Crystal, Space group, System, Method, Formation energy of a close antisite pair [eV]
Hf1 Pd1 S2, #11, "S and Pd on each other's sites, charge: 0", ML-DFT (r2SCAN), 3.43
Ir4AlB3, Pmmm, "Ir and B on each other's sites, charge: 0", ML-DFT (r2SCAN), 2.20